Estimated by a model fitted to DFT

silicon, one Se atom in place of a host Si atom as a nearest neighbour of one Sr atom in place of a host Si atom by surrogate HSE06 (remark: shallow levels aren't counted) → +1/0 thermodynamic level (from VBM) 0.41 eV
Si2N2O (space group Cmc21), single Ca atom replacing Si directly beside P on the O sublattice by surrogate HSE06 (remark: shallow levels aren't counted) → ε(+3/+1) above the valence band maximum 1.25 eV
4H-SiC, nearest-neighbour configuration of Zn substituting for Si and an extra H atom between lattice sites by ML-predicted HSE06 (remark: shallow levels aren't counted) → transition level for 0/-1 relative to the VBM 0.41 eV
wurtzite GaN, interstitial C next to interstitial N by ML-estimated HSE06 (remark: shallow levels aren't counted) → E(+3/+2) − E_VBM 0.11 eV